crystal; symmetry; system; method; remark; result
Al₂IrPa; P2₁/m; neutral vacancy on the aluminum sublattice, Al-rich chemical potentials; ML-DFT (r2SCAN); -; formation energy E_f 2.04 eV
CuS on Si(111); -; -; ML-r2SCAN with HSE06 band edges; this method failed a lab check; Schottky barrier Φn 0.39 eV
CrSc₇; R3̄m; (101̄4) face; ML-DFT (r2SCAN); -; surface energy per unit area 1.25 J/m^2
hexagonal Na₃P (0001) with a trigonal MgCl₂ (0001) overlayer; -; -; ML-r2SCAN+rVV10 with HSE06 band edges; -; VBM of MgCl₂ relative to Na₃P -5.97 eV
pyrochlore O₇Pt₂Y₂; -; Pt–Y antisite pair, charge: 0; ML-DFT (r2SCAN); -; defect formation energy E_form of a closely spaced antisite pair 4.35 eV
orthorhombic YSi (010) on an orthorhombic AlInN₂ (110) [wurtzite (10-10)] substrate; -; -; ML-r2SCAN+rVV10 with HSE06 band edges; this method failed a lab check; Schottky barrier Φn 0.30 eV
hexagonal tungsten bronze-type AlF₃; -; germanium substitutional on aluminum; ML-r2SCAN with HSE06 band edges; further charges may be stable; (+/0) level relative to the valence band maximum 6.64 eV
WC-type AsTa; -; (101̄1) face; ML-DFT (r2SCAN); -; surface energy per unit area 2.06 J/m^2
BaCr₄La₄O₁₅Ti; Cmmm; -; ML-r2SCAN+U and HSE06; -; εs 31.2
Ho2BiO2; P1; -; ML-hybrid DFT (HSE06); 4f levels left out; predicted band gap Eg 0.00 eV
AlGaSb₂ (001) with an IrSn₂ overlayer; -; -; ML-r2SCAN with HSE06 band edges; this method failed a lab check; Schottky barrier Φn 0.49 eV
AgAl₄Ba₂Ga₃; I4₁md; -; ML-DFT (r2SCAN); -; ΔHf -0.39 eV/atom
Al₃Au₄Sc; R3̄m; (101̄7) face; ML-r2SCAN+rVV10; -; surface energy per unit area 1.21 J/m^2
amorphous Si–Se (22 at.% Si and 78 at.% Se); -; -; ML-r2SCAN+D3; a learned potential made the glass; predicted bandgap without tail states 2.00 eV
amorphous bismuth lanthanum oxide (La/(Bi+La) = 0.3); -; -; ML-r2SCAN+rVV10; a learned potential made the glass; ρ 7.52 g/cm³
interface of ZnSe with AlAs on a (001) GaAs substrate; -; -; ML-HSE06 with spin–orbit coupling; this method failed a lab check; CBM of AlAs relative to ZnSe 0.13 eV
Ga₂HgS₃Se; Fd3̄m; -; ML-r2SCAN+rVV10; -; bulk modulus B 81 GPa
Pt₂Sr; I4/mmm; -; ML-DFT (r2SCAN); -; plasma frequency ωp 3.75 eV
BaF₈O₄Pb₇; P1; -; ML-hybrid DFT (HSE06); -; high-frequency dielectric constant 3.68
Li₂O₆PuY; R3̄; temperature: 300; ML-DFT (r2SCAN); -; isotope-pure κph at T = 300 K, averaged over directions (BTE, r2SCAN) 3.8 W/m-K
monolayer antimonene on V(100); -; -; ML-r2SCAN+rVV10; -; ideal work of separation (unrelaxed) 4.70 J/m^2
interface of In₀.₉₃₇₅Ga₀.₀₆₂₅As₀.₃₇₅P₀.₆₂₅ with In₀.₈₁₂₅Ga₀.₁₈₇₅N on a (110) AlAs₀.₈₁₂₅P₀.₁₈₇₅ substrate; -; -; ML-HSE06 with spin–orbit coupling; this method failed a lab check; VBM of In₀.₉₃₇₅Ga₀.₀₆₂₅As₀.₃₇₅P₀.₆₂₅ relative to In₀.₈₁₂₅Ga₀.₁₈₇₅N -0.01 eV
monolayer BiOBr on Pd(110); -; -; ML-r2SCAN+rVV10; -; ideal work of separation (unrelaxed) 0.84 J/m^2
Au (111)/monolayer PtS₂; -; -; ML-r2SCAN+rVV10 with HSE06 band edges; this method failed a lab check; Schottky barrier Φn 0.85 eV